Machine-learning estimates for known or invented materials (not first-principles results).

[ML-r2SCAN+rVV10 with HSE06 band edges] cubic OsSi(110) contacted by hexagonal Ti2AlC(0001) (remark: this method failed a lab check): Φ_Bn = 0.7 eV
[ML-r2SCAN+rVV10] magnesium-tellurium-selenium glass (40 at.% Mg, 48 at.% Te and 12 at.% Se) (remark: a learned potential made the glass): Young's modulus = 33 GPa
[ML-r2SCAN+rVV10] I41/amd HfSiO4(110) on Pnma ScAlO3(100) (remark: this method failed a lab check): work of separation = 2.2 J m⁻²
[ML-r2SCAN+rVV10 with HSE06 band edges] monoclinic LuNbO4(010) covered by orthorhombic GaO2H(100): VBM of GaO2H relative to LuNbO4 = -0.4 eV